- Si₀.₉₅In₀.₀₅O₁.₁₁₄N₀.₅₇₄ glass: ML-DFT-r2SCAN (remark: a learned potential made the glass) εs 5.84
- La-Ga-Cu compound LaGa₂Cu [Pnma, no. 62]: ML-DFT-r2SCAN plasma energy ħω_p 2.32 eV
- barium molybdenum oxide BaMoO₄ [Pnma, no. 62], (001) facet, from the bulk band edges: ML-DFT-HSE06 ionization potential (IP) 8.38 eV
- K2MgH4 [I4/mmm], Sm on K's site: ML-DFT-HSE06 (remark: further charges may be stable; 4f levels left out) donor level (0/1+) above Ev 3.97 eV
- ordered Eu₃In₁.₅Ga₀.₅Ag [Cm, no. 8], neutral V_In, at the In-rich extreme: ML-DFT-r2SCAN formation energy E_f 1.51 eV
- Ti3Cu6Sn2GeS6 [Imm2], (110) surface, from the bulk band edges: ML-DFT-r2SCAN ionization potential (IP) 4.65 eV
- sodium scandium hafnium selenide NaScHfSe₄ [P2₁/m, no. 11]: ML-DFT-r2SCAN optical dielectric constant calculated with r2SCAN 7.06
- ZrPd₃ on top of O-terminated diamond(110): ML-DFT-r2SCAN interfacial energy 0.11 J m-2
- Ga₀.₇₅In₀.₂₅As/AlSb₀.₃₁₂₅As₀.₆₈₇₅ heterostructure grown on InP(110): ML-HSE06 + SOC (remark: this method failed a lab check) valence band discontinuity ΔEv (positive if higher in the first layer) 0.19 eV
- Tm2GeO5 [C2/c], N on O's site: ML-DFT-HSE06 (remark: further charges may be stable; 4f levels left out) acceptor level (1-/0) above Ev 2.42 eV
- barium magnesium fluoride BaMgF₄ [Cmc2₁, no. 36], Cu_Mg: ML-r²SCAN with HSE06 band edges (remark: further charges may be stable) donor level (0/1+) above Ev 2.44 eV
- CHfN₄Zr [P6₃/mmc, no. 194]: ML-DFT-r2SCAN valence-band hole effective mass 0.89 m₀